Machine-learning estimates, not calculations

With ML-HSE06, we obtain for the (W<sub>Hf</sub> + Zr<sub>Hf</sub>) complex in polar orthorhombic hafnium oxide in Pca2<sub>1</sub>, #29 a binding energy E<sub>b</sub> for Fermi energy at the conduction band edge (> 0 is attractive) of -0.35 eV.
Calculations on a B atom occupying a Ga lattice site paired with vanadium at an interstitial site in zinc-blende gallium arsenide in F-43m, #216 with ML-predicted HSE06 yield a binding energy E<sub>b</sub> for B<sub>Ga</sub><sup>0</sup> + vanadium<sub>i</sub><sup>0</sup> → (B<sub>Ga</sub>–vanadium<sub>i</sub>)<sup>0</sup> (> 0 is attractive) of 0.26 eV.
Calculations on the (Br<sub>N</sub> + F<sub>i</sub>) complex in wurtzite gallium nitride with ML-HSE06 yield a binding energy E<sub>b</sub> for neutral defects (> 0 is attractive) of 3.32 eV.
With ML-predicted HSE06, we obtain for a vacancy of Hf next to a vacancy of Hf in HfZrO4 in Pc (an ordered alloy) a binding energy E<sub>b</sub> for V<sub>Hf</sub><sup>2-</sup> + V<sub>Hf</sub><sup>-</sup> → (V<sub>Hf</sub>–V<sub>Hf</sub>)<sup>3-</sup> (> 0 is attractive) of 1.27 eV.
Calculations on the (F<sub>C</sub> + Si<sub>C</sub>) complex in carbon in Fd-3m, #227 with estimated HSE06 yield a binding energy E<sub>b</sub> for F<sub>C</sub><sup>+</sup> + Si<sub>C</sub><sup>0</sup> → (F<sub>C</sub>–Si<sub>C</sub>)<sup>+</sup> (> 0 is attractive) of 2.14 eV.
With surrogate HSE06, we obtain for the (Cl<sub>O</sub> + P<sub>O</sub>) complex in rhombohedral perovskite lanthanum aluminate a binding energy E<sub>b</sub> for Cl<sub>O</sub><sup>+</sup> + P<sub>O</sub><sup>7+</sup> → (Cl<sub>O</sub>–P<sub>O</sub>)<sup>8+</sup> (> 0 is attractive) of -0.6 eV.
With surrogate HSE06, we obtain for Zr on In's site next to interstitial Ni in zinc-blende InP in F-43m a binding energy E<sub>b</sub> for Fermi energy at the conduction band edge (> 0 is attractive) of 0.09 eV.
With ML-estimated HSE06, we obtain for the (Ag<sub>Al</sub> + V<sub>Al</sub>) complex in w-aluminum nitride a binding energy E<sub>b</sub> for Fermi energy at the conduction band edge (> 0 is attractive) of -2.01 eV.
Calculations on the (Si<sub>C</sub> + V<sub>C</sub>) complex in 4H-silicon carbide in P6<sub>3</sub>mc, #186 with ML-HSE06 yield a binding energy E<sub>b</sub> for neutral defects (> 0 is attractive) of 1.21 eV.
With ML-HSE06, we obtain for the (Ga<sub>Si</sub> + H<sub>i</sub>) complex in β-silicon nitride a binding energy E<sub>b</sub> for Fermi energy at the conduction band edge (> 0 is attractive) of -0.46 eV.
With ML-estimated HSE06, we obtain for the (V<sub>O</sub> + Na<sub>i</sub>) complex in α-quartz silica a binding energy E<sub>b</sub> for V<sub>O</sub><sup>0</sup> + Na<sub>i</sub><sup>+</sup> → (V<sub>O</sub>–Na<sub>i</sub>)<sup>+</sup> (> 0 is attractive) of -0.02 eV.
With estimated HSE06, we obtain for the (K<sub>Ge</sub> + N<sub>O</sub>) complex in tetragonal germanium dioxide a binding energy E<sub>b</sub> for Fermi energy at mid-gap (> 0 is attractive) of 0.61 eV.
With ML-HSE06, we obtain for the (Ni<sub>Zn</sub> + Zr<sub>Zn</sub>) complex in B4 zinc oxide a binding energy E<sub>b</sub> for Ni<sub>Zn</sub><sup>0</sup> + Zr<sub>Zn</sub><sup>2+</sup> → (Ni<sub>Zn</sub>–Zr<sub>Zn</sub>)<sup>2+</sup> (> 0 is attractive) of -0.03 eV.
Calculations on Mg on Ti's site next to Y on Ti's site in tetragonal SrTiO3 in I4/mcm with surrogate HSE06 yield a binding energy E<sub>b</sub> for Mg<sub>Ti</sub><sup>2-</sup> + Y<sub>Ti</sub><sup>-</sup> → (Mg<sub>Ti</sub>–Y<sub>Ti</sub>)<sup>3-</sup> (> 0 is attractive) of -0.22 eV.
With ML-HSE06, we obtain for Be on Zr's site next to Mg on Zr's site in monoclinic ZrO2 in P21/c a binding energy E<sub>b</sub> for Be<sub>Zr</sub><sup>+</sup> + Mg<sub>Zr</sub><sup>0</sup> → (Be<sub>Zr</sub>–Mg<sub>Zr</sub>)<sup>+</sup> (> 0 is attractive) of 1.23 eV.
With ML-predicted HSE06, we obtain for the (Sn<sub>Ga</sub> + Li<sub>i</sub>) complex in monoclinic gallium oxide a binding energy E<sub>b</sub> for Fermi level at the host's own trapped hole's level (> 0 is attractive) of -0.39 eV.